Estimates for ideal, clean interfaces

* Tl (10-11) on top of AlTaO4 (010): ML-r²SCAN+rVV10 (remark: this method failed a lab check: work of separation) W_sep 0.6 J/m^2
* ScGe2 (021) on top of LaMg (110): ML-r²SCAN+rVV10 W_sep 2.6 J/m^2
* Bi2Ir2O7 (111) on top of Ir4Si5 (10-1): ML-r²SCAN+rVV10 W_sep 2.4 J/m^2
* RuO2 (100) on top of AgI (110): ML-r²SCAN+rVV10 (remark: this method failed a lab check: work of separation) W_sep 0.6 J/m^2
* CuScS2 (11-20) on top of cubic CdS (110): ML-r²SCAN+rVV10 W_sep 0.6 J/m^2
* NbGa3 (001) on top of MgB2 (0001): ML-r²SCAN+rVV10 W_sep 4.1 J/m^2
* Ti3Se4 (10-10) on top of trigonal La2O3 (0001): ML-r²SCAN+rVV10 (remark: this method failed a lab check: work of separation) W_sep 1.3 J/m^2
* Ni3Si (110) on top of PdTe2 (0001): ML-r²SCAN+rVV10 W_sep 2.6 J/m^2
* NbIr3 (100) on top of BaPd (111): ML-r²SCAN+rVV10 W_sep 2.7 J/m^2
* Mg2Sn (111) on top of InSe (0001) (P6_3/mmc): ML-r²SCAN+rVV10 W_sep 0.4 J/m^2
* V (110) on top of V2AlC (0001): ML-r²SCAN+rVV10 W_sep 5.5 J/m^2
* TbTe (100) on top of PdCu3 (110): ML-r²SCAN+rVV10 W_sep 2 J/m^2
* Cu3NbS4 (110) on top of TlBr (110): ML-r²SCAN+rVV10 W_sep 0.6 J/m^2
* Co2FeAl (111) on top of SrBr2 (100): ML-r²SCAN+rVV10 (remark: this method failed a lab check: work of separation) W_sep 0.9 J/m^2
* Ti5Si4 (100) on top of NaErS2 (0001): ML-r²SCAN+rVV10 (remark: this method failed a lab check: work of separation) W_sep 1.2 J/m^2
* B (10-11) on top of La4O4Se3 (100): ML-r²SCAN+rVV10 W_sep 1.4 J/m^2